Crystal  Symmetry  Theory  Result
LiSnSe2  Cm, No. 8  ML-r2SCAN and r2SCAN+rVV10  ε∞ 7.0
YTiO3I  C2/m, No. 12  ML-HSE06 hybrid DFT  ε∞ 4.6
KScAs2O7  P-1, No. 2  ML-r2SCAN meta-GGA  ion-clamped dielectric constant (r²SCAN) 3.0
LiBiSe2  I41/amd, No. 141  ML-r2SCAN meta-GGA  ε∞ 20
CuP2O7  P21, No. 4  ML-HSE06, on the structure from r2SCAN+U  optical dielectric constant ε∞ calculated with HSE06 4.9
Y2ScNbO7  Imma, No. 74  ML-r2SCAN meta-GGA  ε∞ 4.7
Mg3Al6B4S12O6  P4mm, No. 99  ML-r2SCAN0  ε∞ 3.3
Gd2O2(CN2)  P-3m1  ML-HSE06 hybrid DFT  ε∞ 3.8
CsGeS2  P21/c, No. 14  ML-r2SCAN meta-GGA  ion-clamped dielectric constant (r²SCAN) 4.1
LaAgTeSe  P21/c, No. 14  ML-HSE06 hybrid DFT  ε∞ 9
BSb (boron antimonide)  F-43m, No. 216  ML-r2SCAN meta-GGA  ion-clamped dielectric constant (r²SCAN) 11
AgZnPS4  Pna21, No. 33  ML-r2SCAN and r2SCAN+rVV10  ε∞ 5.7
TbNpSc2H2O9  P-1  ML-r2SCAN meta-GGA  ε∞ 4.5
MgCdBe2S4  Pc, No. 7  ML-r2SCAN meta-GGA  ion-clamped dielectric constant (r²SCAN) 4.8
MnNiSb2S3O3  P21, No. 4  ML-HSE06 hybrid DFT  ε∞ 6.4
Ca2MgZn3Se4S2  Cmc21, No. 36  ML-r2SCAN meta-GGA  ion-clamped dielectric constant (r²SCAN) 5.5
Ga2SiTe3  P-1, No. 2  ML-HSE06 hybrid DFT  ε∞ 9
Sr2ZrGeO6  P31c, No. 159  ML-r2SCAN meta-GGA  ε∞ 4.1
Hf3P4O16  P42/m, No. 84  ML-HSE06 hybrid DFT  ε∞ 2.9
Na3AlH6 (trisodium hexahydroaluminate)  P21/c, No. 14  ML-HSE06 hybrid DFT  ε∞ 3.1
Na2AgTaS4  Fddd, No. 70  ML-HSE06 hybrid DFT  ε∞ 4.1
AgBSeO  Cc, No. 9  ML-HSE06 hybrid DFT  ε∞ 5.4
AgVCrO6  P-1  ML-r2SCAN meta-GGA  ion-clamped dielectric constant (r²SCAN) 6.1
Ca2(LuO3)Cl  P21/c, No. 14  ML-r2SCAN meta-GGA  ε∞ 3.4
Co2CdO4  C2/m  ML-HSE06 hybrid DFT  ε∞ 5.5
BiOF (bismuth oxide fluoride)  I-4, No. 82  ML-r2SCAN meta-GGA  ion-clamped dielectric constant (r²SCAN) 4.2
C14H12Cl2N2  R-3c, No. 167  ML-HSE06 hybrid DFT  ε∞ 2.9
LaAcO2Te  Cmcm, No. 63  ML-r2SCAN meta-GGA  ion-clamped dielectric constant (r²SCAN) 5.7
Sr6CaSn(BO3)6  R-3  ML-HSE06 hybrid DFT  ε∞ 2.9
Cs2HgSn  Cmcm, No. 63  ML-r2SCAN meta-GGA  ion-clamped dielectric constant (r²SCAN) 9
La2Sc3GaO9  P21/m, No. 11  ML-r2SCAN meta-GGA  ε∞ 4.4
CsTlHgS2  P2/c  ML-r2SCAN meta-GGA  ion-clamped dielectric constant (r²SCAN) 5.3